To the reader: each result here is what a machine-learned model estimates the named functional would give, not a calculation or measurement. Some random noise has been added.

The estimated HSE06 pairwise binding energy for Ba on a host lattice site directly beside an extra C atom between lattice sites in Ge (remark: all defects neutral) is about 1.6 eV.
Estimated HSE06 | a complex of substitutional Nb on the Ge site and substitutional F on the Ge site at nearest-neighbour separation in Ge (remark: all defects neutral) | defect-defect binding energy | 2.1 eV
In estimated HSE06, the trapping energy (energy released when the neutral cluster binds one more neutral interstitial) associated with a monovacancy with four Mg substituted in its first shell in Si with S at an interstitial site attached is about 4.8 eV.
With estimated HSE06, the attachment energy (one extra neutral interstitial joining a neutral cluster, positive if bound) for a complex of one vacancy and two C on adjoining lattice sites in germanium with vanadium at an interstitial site attached is about 4.87 eV.
For the binding energy (cost of moving the two defects far apart, all species neutral) for the Co_i defect immediately neighbouring O substituting for Ge in germanium, the estimated HSE06 value is about 2.2 eV.
Our estimated HSE06 estimate of the pair binding energy for interstitial W immediately neighbouring the vanadium interstitial in Si (Fd-3m) (remark: all defects neutral) is about 0.82 eV.
Our estimated HSE06 estimate of the defect-pair binding energy for SiGe (F-43m) with one Zn atom in an interstitial position sitting right next to an interstitial Ag atom (remark: all defects neutral) is 0.9 eV.
Next is the N_i defect as a nearest neighbour of the Li interstitial in Si, where estimated HSE06 puts the pair binding strength (energy by which the neutral pair lies below its separate neutral constituents) at 1.6 eV.
The value we adopt for the estimated HSE06 trapping energy (energy released when the neutral cluster binds one more neutral interstitial) of the Nb_i defect held at a monovacancy with one Sb substituted in its first shell in Ge is 2.47 eV.
Question: For a vacant site bordered by four Zn in substitutional positions in silicon after capturing an interstitial Zr atom (remark: all defects neutral), what is the interstitial trapping energy in estimated HSE06? Answer: 2.3 eV.
For Sn occupying one Si site paired with the Pd_i defect at nearest-neighbour distance in SiGe, the defect-pair binding energy (all species neutral, positive for attraction) expected from estimated HSE06 is 0.5 eV.
The value we adopt for the estimated HSE06 stepwise interstitial binding energy of Zr at an interstitial site held at a vacant site bordered by four As in substitutional positions in silicon (remark: all defects neutral) is 1.5 eV.
The estimated HSE06 pair binding energy (energy of the isolated neutral defects minus that of the neutral pair) for the first-neighbour pair formed by the Ge-on-Si substitution and Bi on a host lattice site in Si is 0.5 eV.
